Estimates from a network trained on simulations for known or invented materials (not calculations)

When YNi/diamond(001) is calculated with ML-r2SCAN with HSE06 band edges (remark: this method failed a lab check), the electron barrier is 4.31 eV.

We ran ML-DD-RSH-CAM on Li(Mg) in MgTcN2 (P63/mmc, No. 194) (remark: further charges may be stable) and found that its transition level above valence band (0/-1) is 0.05 eV.